Surrogate-model predictions

cubic CdF2 (111) covered by orthorhombic Sc2Se3 (001) | estimated r²SCAN+rVV10 | work of separation: 0.93 J m⁻²
rhombohedral Al2O3 (01-12) covered by orthorhombic V2MoO8 (010) | estimated r²SCAN+rVV10 | work of separation: 1.11 J m⁻²
fcc Al (111) covered by hexagonal NbN (10-12) | estimated r²SCAN+rVV10 | work of separation: 3.38 J m⁻²
cubic TiPtSn (110) covered by fcc Rh (110) | estimated r²SCAN+rVV10 (remark: this method failed a lab check: work of separation) | work of separation: 4.16 J m⁻²
orthorhombic Ag2BaSnS4 (001) covered by tetragonal BaS3 (001) | estimated r²SCAN+rVV10 | work of separation: 0.66 J m⁻²
K(110) on LiNbO3(11−20) (lithium niobate structure) | estimated r²SCAN+rVV10 (remark: this method failed a lab check: a work of adhesion's change between two substrates) | work of separation: 0.91 J m⁻²
TaN (11-20) (P-62m) covered by cubic SrHg (100) | estimated r²SCAN+rVV10 | work of separation: 2.37 J m⁻²
Pmn21 WTe2(001) on P4/mmm CuAu(110) | estimated r²SCAN+rVV10 | work of separation: 0.92 J m⁻²
cubic Ni3Ge (100) covered by B2 HoRh (110) | estimated r²SCAN+rVV10 | work of separation: 3.86 J m⁻²
L12 VIr3 (100) covered by cubic Ir (110) | estimated r²SCAN+rVV10 | work of separation: 6.32 J m⁻²
orthorhombic PtGe (001) covered by cubic Nb3Ge (100) | estimated r²SCAN+rVV10 | work of separation: 3.53 J m⁻²
Ga (010) coating on TaN (10−11) (ε-TaN structure) | estimated r²SCAN+rVV10 (remark: this method has passed no lab check, and failed one on pairs that react) | work of separation: 2.19 J m⁻²